# Learned estimates of DFT results for materials that may not exist (not simulated directly)

When orthorhombic Ti$_{3}$Hf$_{9}$As$_{4}$S$_{4}$ (Cmcm, #63) is calculated with ML-r²SCAN, the estimated energy gap is 0.00 eV.
We ran ML-OFR2 on hexagonal InCuPr (P6$_{3}$mc, #186) (remark: 4f levels left out) and found that its estimated energy gap is 0.00 eV.
When triclinic WMgBaO$_{5}$ (P$\bar{1}$, #2) is calculated with ML-HSE, the electronic dielectric constant is 3.63.
We ran ML-r2SCAN+rVV10 with HSE06 band edges on CuZn(110) on top of tetragonal zirconia-structured ZrO$_{2}$(001) and found that its n-type SBH is 1.11 eV.
We ran ML-r2SCAN and r2SCAN+rVV10 on Mg2Ca2BiAsO (I4mm) and found that its total (electronic + ionic) dielectric constant is 19.6.
We ran ML-r2SCAN+rVV10 on VTc(100) grown on MgH$_{2}$(100) (remark: this method failed a lab check) and found that its separation work is 2.56 J/m^2.
We ran ML-r2SCAN+rVV10 on amorphous Co60Y40 oxynitride with 32% N (remark: a learned potential made the glass) and found that its energy of formation is -2.05 eV per atom.
When amorphous Sb67Mg33 oxide is calculated with ML-r²SCAN (remark: a learned potential made the glass), the ΔE$_{f}$ is -2.15 eV per atom.
When F-43m TiPtGe(110) on Immm LiC(101) is calculated with ML-r2SCAN+rVV10 with HSE06 band edges, the valence band discontinuity ΔE$_{v}$ (positive if higher in TiPtGe) is 3.46 eV.
When SrTiWO6 (P-31c) is calculated with ML-r²SCAN, the electron effective mass is 4.3 m_e.
We ran ML-HSE on melt-quenched amorphous 53Ta$_{2}$O$_{5}$·17.9Al$_{2}$O$_{3}$·29.1SiO$_{2}$ (remark: a learned potential made the glass) and found that its estimated E$_{g}$ including tail states is 4.76 eV.
When LaRh(010) grown on TiNiSn(100) is calculated with ML-r2SCAN+rVV10 (remark: this method failed a lab check), the separation work is 2.21 J/m^2.
We ran ML-r²SCAN on tetragonal Mg$_{2}$Te$_{2}$O$_{5}$Br$_{2}$ (P$\bar{4}$, #81) (remark: without LO-TO splitting) and found that its highest Γ-point phonon frequency is 790 1/cm.
When the (010) surface of Sc5HfBi5 (C2/m) is calculated with ML-r²SCAN, the chlorine adsorption energy calculated with the r²SCAN functional is -2.64 eV.
When Zr$_{2}$Ni(101) grown on LiZnN(110) is calculated with ML-r2SCAN+rVV10 (remark: this method failed a lab check), the separation work is 3.12 J/m^2.
When amorphous Ta43Al42Hf15 oxide is calculated with ML-r2SCAN+rVV10 (remark: a learned potential made the glass), the mass density (ρ) is 6.55 g/cc.
We ran ML-r²SCAN on the (12-31) surface of Mo7Ge6B8 (P6/m) and found that its work function φ is 4.68 eV.
When Nb(110) on TaB(111) (CrB structure) is calculated with ML-r2SCAN+rVV10 (remark: this method failed a lab check), the ideal work of separation (W$_{sep}$) is 4.82 J/m^2.
We ran ML-r2SCAN with HSE06 band edges on Fe3Pt on α-Ga2O3(0001) (remark: this method failed a lab check) and found that its n-type SBH is 1.16 eV.
We ran ML-r²SCAN on orthorhombic CoLu$_{3}$ (Pnma, #62) and found that its bulk modulus B$_{0}$ is 58 GPa.
When tetragonal Cd$_{3}$MgSe$_{4}$ (I$\bar{4}$2m, #121) is calculated with ML-r2SCAN, quasi-harmonic to first order, the mean linear thermal expansion coefficient at room temperature from r2SCAN is 4.7 10⁻⁶/K.
We ran ML-r²SCAN on the (101) surface of TbNbO4 (I41/amd) (remark: 4f levels left out) and found that its IP is 6.20 eV.
When a neutral K vacancy (VK) in orthorhombic K$_{2}$NH (Cmcm, #63) (potassium-rich environment) is calculated with ML-r²SCAN, the E$_{form}$ is 1.03 eV.
We ran ML-r2SCAN with hybrid band edges on a film of PdO$_{1.29}$Ge$_{0.14}$ on 3C-SiC (remark: a learned potential made the glass; this method failed a lab check) and found that its conduction band discontinuity ΔE$_{c}$ (positive if higher in Pd$_{1}$O$_{1.29}$Ge$_{0.14}$) is 0.22 eV.
When SrTl(100) grown on LaZn$_{5}$(10$\bar{1}$0) is calculated with ML-r2SCAN+rVV10 (remark: this method failed a lab check), the separation work is 2.02 J/m^2.
We ran ML-r²SCAN on a triclinic Ca$_{3}$GaFe$_{2}$Si$_{6}$Ni$_{3}$(12$\bar{2}$) slab (P1, #1) and found that its surface energy is 1.29 J/m^2.
We ran ML-r²SCAN on the (10-10) surface of ThCu35 (P-6m2) and found that its surface energy is 1.53 J/m^2.
We ran ML-r²SCAN on Gd4Mo4O11 (Pbam) and found that its heat of formation is -2.79 eV per atom.
When Cr3Si on β-Ga2O3(-201) is calculated with ML-r²SCAN, the areal energy density of the interface is 1.30 J/m^2.
We ran ML-r2SCAN with hybrid band edges on a film of amorphous ErO0.33N0.78 on GaAs (remark: a learned potential made the glass; this method failed a lab check; 4f levels left out) and found that its conduction band discontinuity ΔE$_{c}$ (positive if higher in Er$_{1}$O$_{0.33}$N$_{0.78}$) is 0.70 eV.
We ran ML-r2SCAN+rVV10 on double-layer HfCl$_{3}$ (remark: this method failed a lab check) and found that its interfacial work of separation is 0.199 J/m^2.
When a tetragonal ZnCaGe(001) slab (P4/nmm, #129) is calculated with an ML model of the study of adsorption in HSE06 (starting from r2SCAN's structures), the E$_{ads}$(O) from HSE06 is -0.15 eV.